{"compound": "TlY(FeO3)2", "space_group": "R-3, no. 148", "method": "ML-r2SCAN + SOC", "valence spin splitting coefficient α [eV Å]": 0.0000}
{"compound": "ordered Hg0.5Zn0.5O", "space_group": "C2/m, no. 12", "method": "ML-r2SCAN + SOC", "valence spin splitting coefficient α [eV Å]": 0.0000}
{"compound": "Cs2BaTlH6Pb2", "space_group": "Ibam", "method": "ML-r2SCAN + SOC", "valence spin splitting coefficient α [eV Å]": 0.0000}
{"compound": "K2CdBr4", "space_group": "P2_1, no. 4", "method": "ML-r2SCAN + SOC", "valence spin splitting coefficient α [eV Å]": 0.0913}
{"compound": "KNaPbF6", "space_group": "P-3, no. 147", "method": "ML-r2SCAN + SOC", "valence spin splitting coefficient α [eV Å]": 0.0000}
{"compound": "La4Pb3O12", "space_group": "P-1, no. 2", "method": "ML-r2SCAN + SOC", "valence spin splitting coefficient α [eV Å]": 0.0000}
{"compound": "CuPd(CN)4", "space_group": "P-1, no. 2", "method": "ML-r2SCAN + SOC", "valence spin splitting coefficient α [eV Å]": 0.0000}
{"compound": "Al2In13S9N9", "space_group": "P2_1, no. 4", "method": "ML-r2SCAN + SOC", "valence spin splitting coefficient α [eV Å]": 0.0835}